Surrogate-model predictions

estimated r2SCAN+rVV10 run on NiAl(110) on W2B(101) (CuAl2 structure) (remark: this method has passed no lab check, and failed one on pairs that react) finished: ideal work of separation = 4.01 J m⁻²
estimated r2SCAN+rVV10 run on Pnma GdAlO3(001) with a P63/mmc Tm(10-10) overlayer (remark: this method failed a lab check: work of separation) finished: ideal work of separation = 2.4 J m⁻²
estimated r2SCAN+rVV10 run on Pca21 CoAsS(120) on R-3m SrCN2(01-12) finished: ideal work of separation = 0.62 J m⁻²
estimated r2SCAN+rVV10 run on P6/mmm FeSn(0001) with a Pm-3m ErMg(100) overlayer finished: ideal work of separation = 2.93 J m⁻²
estimated r2SCAN+rVV10 run on Pm-3m ThRh3(110) on Pm-3m CsPbF3(100) (remark: this method failed a lab check: work of separation) finished: ideal work of separation = 1.7 J m⁻²
estimated r2SCAN+rVV10 run on P-62m SrAs(10-10) on Fm-3m Li2Se(110) finished: ideal work of separation = 0.82 J m⁻²
estimated r2SCAN+rVV10 run on Fm-3m KCl(110) with a Fd-3m ZrW2(110) overlayer (remark: this method failed a lab check: work of separation) finished: ideal work of separation = 0.76 J m⁻²
estimated r2SCAN+rVV10 run on Pnma GdScO3(100) with a R-3c LaCuO3(11-20) overlayer (remark: this method failed a lab check: work of separation) finished: ideal work of separation = 3.19 J m⁻²